Machine-learning estimates, not calculations

| formula | symmetry | case | theory | remark | result |
|---|---|---|---|---|---|
| monoclinic HfO2 | P21/c | interstitial C next to interstitial H | ML-predicted HSE06 | shallow levels aren't counted | transition level above valence band (+3/+1) 2.67 eV |
| molybdenite (moly disulfide) | P63/mmc | Sr–Sr defect pair (SrMo–SrMo) | ML-predicted HSE06 | shallow levels aren't counted | transition level above valence band (0/-1) 0.71 eV |
| aluminium nitride | - | Ti–As defect pair (TiAl–AsN) | ML-estimated HSE06 | shallow levels aren't counted | transition level above valence band (+3/+2) 0.22 eV |
| tetragonal rutile tin(IV) oxide | - | vanadium at an interstitial site neighboring N at an interstitial site | ML-estimated HSE06 | shallow levels aren't counted | transition level above valence band (+1/0) 2.64 eV |
| CuAu-I ordered In0.5Ga0.5As | - | Fe–Cl defect pair (Fe(i)–Cl(As)), an ordered alloy | surrogate HSE06 | shallow levels aren't counted | transition level above valence band (+1/0) 0.49 eV |
| cadmium(II) telluride | - | Fe–I defect pair (Fe(i)–I(Te)) | ML-predicted HSE06 | shallow levels aren't counted | transition level above valence band (+2/+1) 0.58 eV |
| Si2N2O | Cmc21 | interstitial Cr next to interstitial H | estimated HSE06 | shallow levels aren't counted | transition level above valence band (+3/+2) 0.43 eV |
| monoclinic zirconium(IV) oxide | - | Ni–vacancy defect pair (Ni(i)–V(Zr)) | surrogate HSE06 | shallow levels aren't counted | transition level above valence band (-1/-2) 1.78 eV |
| rutile GeO2 | P42/mnm | C on O's site next to interstitial Cu | ML-HSE06 | shallow levels aren't counted | transition level above valence band (0/-1) 2.74 eV |
| CaF2 | Fm-3m | C on F's site next to C on F's site | ML-predicted HSE06 | shallow levels aren't counted | transition level above valence band (+2/+1) 5 eV |
| ordered Hf0.5Zr0.5O2 | Pc | K–Ti defect pair (K(i)–Ti(Hf)), an ordered alloy | surrogate HSE06 | shallow levels aren't counted | transition level above valence band (+1/0) 3.44 eV |
| 2H-tungsten(IV) selenide | - | Cr–Al defect pair (Cr(i)–Al(W)) | ML-HSE06 | shallow levels aren't counted | transition level above valence band (0/-1) 0.47 eV |